Approximate values from a learned model (not simulated directly).

When tetragonal Mg₃Zr₁₀Ir₂Pd₁₀ (P4/mbm, no. 127) is calculated with ML-r²SCAN, the E_coh is 5.43 eV atom⁻¹.
When orthorhombic ZrSeO₃ (Pnma, no. 62) is calculated with ML-r²SCAN, the E_coh is 5.68 eV atom⁻¹.
We ran ML-r²SCAN on orthorhombic Zn₂NbRh₃ (Pmma, no. 51) and found that its E_coh is 4.79 eV atom⁻¹.
We ran ML-r²SCAN on tetragonal Ba₂Ca₃Ti₂In₆As₇ (P4/mmm, no. 123) and found that its E_coh is 3.59 eV atom⁻¹.
When orthorhombic HfYAl₆ (Pmc2₁, no. 26) is calculated with ML-r²SCAN, the E_coh is 4.39 eV atom⁻¹.
We ran ML-r²SCAN on tetragonal ZnS₆P₂ (I4₁/amd, no. 141) and found that its E_coh is 3.24 eV atom⁻¹.
When Co2SnSe5 (P-1) is calculated with ML-r2SCAN+rVV10, the E_coh is 3.70 eV atom⁻¹.
We ran ML-r²SCAN on monoclinic Li₄ScOsO₆ (C2, no. 5) and found that its E_coh is 5.24 eV atom⁻¹.
When monoclinic Eu₁₁Y₅O₂₄ (C2, no. 5) is calculated with ML-r²SCAN, the E_coh is 6.34 eV atom⁻¹.
When monoclinic BaFe₂GeC₂ (P2₁/m, no. 11) is calculated with ML-r²SCAN, the E_coh is 5.05 eV atom⁻¹.
We ran ML-r²SCAN on triclinic Ca₃Sn₂O₅ (P1̄, no. 2) and found that its E_coh is 5.20 eV atom⁻¹.
We ran ML-r²SCAN on Co7CuSi7GeSb7As (C2/c) and found that its E_coh is 4.03 eV atom⁻¹.
We ran ML-r²SCAN on tetragonal Mo₅Si₂As (I4/mcm, no. 140) and found that its E_coh is 5.34 eV atom⁻¹.
When Li2RbSmBr6 (Fm-3m) is calculated with ML-r2SCAN+rVV10, the E_coh is 3.64 eV atom⁻¹.
When trigonal Pd₂SeO₅ (P3m1, no. 156) is calculated with ML-r2SCAN+rVV10, the E_coh is 3.74 eV atom⁻¹.
When triclinic Ni₂₀H₁₀Ac₂O₁₈ (P1̄, no. 2) is calculated with ML-r2SCAN+rVV10, the E_coh is 4.68 eV atom⁻¹.